According to ML-r2SCAN meta-GGA, Zr3CoZn in Cmc21, no. 36 has a bulk modulus of 107 GPa.